Surrogate-model predictions

zinc-blende ZnS, Ca at a site normally held by Zn and an extra Li atom between lattice sites side by side | ML-HSE06 | fixed-charge binding energy (q = +1) 0.18 eV
monoclinic Ga2O3, nearest-neighbor pair of a Ta_Ga substitution and Ag at a Ga site | ML-HSE06 | energy released by the reaction Ag_Ga(-2) + Ta_Ga(+2) → Ag_Ga–Ta_Ga(0) 1.81 eV
germanium, complex of a Be_Ge substitution and substitutional Te on the Ge sublattice | ML-predicted HSE06 | binding energy of the 0 complex 1.35 eV
alpha-Al2O3 in R-3c, Be on Al's site next to La on Al's site | ML-estimated HSE06 | binding energy (positive if they attract) (Be_Al(0) + La_Al(0) → Be_Al–La_Al(0)) 0.95 eV